{"compound": "Na3Sc2SbS6", "space_group": "C2/m", "system": "(20-3) facet, from the bulk band edges", "method": "ML-DFT (r2SCAN)", "VBM depth below vacuum [eV]": 4.85}